These calculated values have been blurred a little, so none is exact.

With the approximate DFT-r2SCAN functional, the interface segregation energy with respect to a bulk-like site in Si0.5Ge0.5 for C_Ge or C_Si at the Si0.5Ge0.5/Si(001) interface (0.84×10¹⁴ per cm²) (remark: the alloy is an ordered stand-in) works out to -0.2 eV.
The approximate DFT-HSE06 three-dimensional migration energy for diffusion of O-site F via O vacancies in rutile O2Sn (charge state +3) (remark: The guest and the vacancy have formal charges of one sign, so they may repel, and be kept together only by the definition) is 1.12 eV.
Checked the approximate r²SCAN+rVV10 with HSE06 band edges Schottky barrier to the conduction band for Cu3Au(111) on HfO2(210) (polar orthorhombic hafnia structure) and got about 2.78 eV.
The predicted substitutional impurity energy on the arsenic site in the second atomic plane of AlAs, referenced to the principal interface site for O in place of As at the interface of AlAs on GaAs(001) (1.56×10¹⁴ per cm²) (remark: a nearly equal site gives another shift), using approximate DFT-HSE06, is -0.07 eV.
The short answer is that the approximate r²SCAN+rVV10 with HSE06 band edges valence band offset ΔE_v (positive if lower in the substrate) for I41/amd HfSiO4(100) on P-3m1 Ho2O2Se(0001) (remark: 4f levels left out) is -4.81 eV.
In this work, the metastable (5-/6-) level's depth below the conduction band minimum for a B–Li defect pair (B_Be–Li_Be) in wurtzite BeO (remark: B_Be–Li_Be(-6) can rearrange into a lower defect; some electrons of B_Be–Li_Be(-6) may be the host's own; B_Be–Li_Be(-6) may not be converged) at the approximate DFT-HSE06 level is 0.5 eV.
For interstitial H at the Al0.25Ga0.75N/GaN(0001) interface (2.85×10¹⁴ per cm²), the approximate DFT-r2SCAN dopant energy in bulk Al0.25Ga0.75N relative to bulk GaN is 0.03 eV.
